Rough figures, taken from calculations and perturbed at random

Within approximate HSE06, a S–Sn defect pair (S_O–Sn_Hf) in m-hafnium dioxide (remark: a level of S_O–Sn_Hf may be missing) is found to have a pair binding energy (energy cost of separating the pair) for neutral defects of 0.88 eV.

La on Zr's site next to La on Zr's site in HfZrO4 (Pc) (an ordered alloy) was studied in approximate HSE06, where its pair binding energy (energy cost of separating the pair) for La_Zr′ + La_Zr′ ⇌ (La_Zr-La_Zr)′′ equals -0.3 eV.

P on Ge's site next to a vacancy of Ge in diamond-cubic Ge (Fd-3m) was studied in approximate HSE06, where its pair binding energy (energy cost of separating the pair) for P_Ge^• + V_Ge′ ⇌ (P_Ge-V_Ge)^× equals 0.9 eV.

A N–Si defect pair (N_O–Si_Ga) in β-gallia (C2/m, no. 12) was studied in approximate HSE06, where its pair binding energy (energy cost of separating the pair) for E_F at the CBM equals 0.48 eV.

Within approximate HSE06, a C–F defect pair (C_Al–F_O) in sapphire (aluminium oxide) (remark: C_Al–F_O can rearrange into a lower defect) is found to have a pair binding energy (energy cost of separating the pair) for C_Al^• + F_O^• ⇌ (C_Al-F_O)^•• of 0.11 eV.

S on C's site next to interstitial F in 4H-SiC (P63mc) was studied in approximate HSE06, where its pair binding energy (energy cost of separating the pair) for S_C^•• + F_i′ ⇌ (S_C-F_i)^• equals 1.14 eV.

Within approximate HSE06, a Pd–H defect pair (Pd_Si–H_i) in elemental silicon (Si) is found to have a pair binding energy (energy cost of separating the pair) for Pd_Si′ + H_i^• ⇌ (Pd_Si-H_i)^× of 1.69 eV.

A C–In defect pair (C_Ga–In_Ga) in gallium(III) nitride (GaN) was studied in approximate HSE06, where its pair binding energy (energy cost of separating the pair) for C_Ga^• + In_Ga^× ⇌ (C_Ga-In_Ga)^• equals -0.15 eV.

A Cl–In defect pair (Cl_Te–In_Cd) in cadmium(II) telluride (CdTe) was studied in approximate HSE06, where its pair binding energy (energy cost of separating the pair) for E_F at midgap equals -0.2 eV.

A B–N defect pair (B_Si–N_O) in α-quartz silicon dioxide (P3221, no. 154) was studied in approximate HSE06, where its pair binding energy (energy cost of separating the pair) for B_Si′ + N_O^× ⇌ (B_Si-N_O)′ equals 0.22 eV.

Within approximate HSE06, an O–Ti defect pair (O_N–Ti_Al) in aluminium nitride (AlN) is found to have a pair binding energy (energy cost of separating the pair) for O_N^• + Ti_Al^× ⇌ (O_N-Ti_Al)^• of 0.35 eV.

A Hf–N defect pair (Hf_Ge–N_O) in α-quartz germanium oxide (P3121, no. 152) was studied in approximate HSE06 (remark: the host may rearrange around Hf_Ge–N_O(+2); the host may rearrange around N_O(+2)), where its pair binding energy (energy cost of separating the pair) for Fermi level at the host's own trapped hole's level equals 0.69 eV.

A N–vacancy defect pair (N_P–V_P) in gallium(III) phosphide (GaP) was studied in approximate HSE06 (remark: N_P–v_P can rearrange into a lower defect; v_P can rearrange into a lower defect), where its pair binding energy (energy cost of separating the pair) for neutral defects equals 0.42 eV.

A Mg–Mg defect pair (Mg_Si–Mg_Si) in beta-trisilicon tetranitride (P63/m, no. 176) was studied in approximate HSE06 (remark: the host may rearrange around Mg_Si–Mg_Si(0)), where its pair binding energy (energy cost of separating the pair) for Mg_Si^× + Mg_Si^× ⇌ (Mg_Si-Mg_Si)^× equals 1.88 eV.

A Cl–Cl defect pair (Cl_O–Cl_O) in cuprite dicopper oxide was studied in approximate HSE06 (remark: the host may rearrange around Cl_O(-1)), where its pair binding energy (energy cost of separating the pair) for Cl_O′ + Cl_O′ ⇌ (Cl_O-Cl_O)′′ equals 0.69 eV.

Within approximate HSE06, an Al–vacancy defect pair (Al_Mg–V_O) in magnesia (MgO) is found to have a pair binding energy (energy cost of separating the pair) for Al_Mg^• + V_O^• ⇌ (Al_Mg-V_O)^•• of -0.66 eV.